# Output of a DFT surrogate for known or invented materials (not simulated directly)

With ML-r2SCAN meta-GGA, we obtain for CdPrGe in P4/nmm a B$_0$ of 68 GPa.
With ML-r2SCAN meta-GGA, we obtain for a-Si$_{0.51}$Zn$_{0.49}$O$_x$ (remark: a learned potential made the glass) an ε(0) of 7.28.
Calculations on Bi$_2$GeO$_5$(110) (Cmc2$_1$) on a dicopper tin trisulfide (010) (Cc) substrate with ML-r²SCAN+rVV10 (remark: this method failed a lab check) yield an interfacial work of separation of 0.99 J/m2.
Calculations on the potassium tantalate (110)/rhenium(0001) interface with ML-r²SCAN+rVV10 (remark: this method failed a lab check) yield an interfacial work of separation of 1.28 J/m2.
With ML-r²SCAN+rVV10 with HSE06 band edges, we obtain for a Sr-on-Y antisite defect in CuYSrSe$_3$ in Cmcm (under the most favorable growth conditions for the defect) (remark: further charges may be stable) a formation energy ΔE$_f$ with the Fermi level at the center of the bandgap of 0.23 eV.
With ML-r2SCAN meta-GGA, we obtain for H dissolved in Cu at 800 K a grain boundary segregation free energy of -0.20 eV.
Calculations on the Al$_{0.3125}$Ga$_{0.6875}$As$_{0.5}$P$_{0.5}$/Al$_{0.0625}$In$_{0.9375}$P heterojunction, (001) orientation, at the in-plane lattice constant of GaAs with ML-HSE06 + SOC (remark: this method failed a lab check) yield a band offset CBM(In$_{0.9375}$Al$_{0.0625}$P) − CBM(Al$_{0.3125}$Ga$_{0.6875}$As$_{0.5}$P$_{0.5}$) of -0.30 eV.
With ML-r2SCAN meta-GGA, we obtain for a-Si$_{0.56}$Ti$_{0.34}$La$_{0.1}$O$_x$ (remark: a learned potential made the glass) a formation energy of -3.04 eV/atom.